# Machine-learning estimates for known or invented materials

- layered perovskite Sr2IrO4: ML-HSE predicted band gap 0.09 eV
- HgAg3Rh4O12 [Im-3]: ML-HSE predicted band gap 0.00 eV